Properties predicted by machine learning for known or invented materials

According to ML-r2SCAN, Ti8C4O3 (C2/m, #12) has an intensity reflection coefficient at 450 nm of 40.3 %.
At the ML-r2SCAN level, YGaIrO6 (P-31c, #163) shows a F_vib including zero-point energy at 100 K of 66.7 meV atom⁻¹.